Properties predicted by machine learning for possibly hypothetical materials:

When non-crystalline Si:H (37 at.% H, 1.802 g/cc) is calculated with ML-r2SCAN+rVV10 (remark: a learned potential made the glass), the formation energy E_f is 0.2 eV atom⁻¹.
When KTcF₈ (P4/nmm) is calculated with ML-r²SCAN, the low-frequency dielectric constant is 6.2.
When MgCrO₃ (P-1) is calculated with ML-r2SCAN+U, the effective hole mass is 4 m_0.
When Nb5Bi2Ni2 (Pmna) is calculated with ML-r2SCAN+rVV10, the formation enthalpy is -0.1 eV atom⁻¹.